Output of a DFT surrogate for real and hypothetical materials.

With ML-r2SCAN+rVV10, we obtain for PdHg (Pm-3m, #221) a Young's modulus of 73 GPa.
With ML-PBEsol, we obtain for LiIr2La2 (P4/mbm) a Young's modulus of 65 GPa.
Calculations on Ta5Ru6Ga2 (I4/mmm, #139) with ML-r²SCAN yield a Young's modulus of 269 GPa.
With ML-r²SCAN, we obtain for VWSe4 (P-6m2, #187) a Young's modulus of 66 GPa.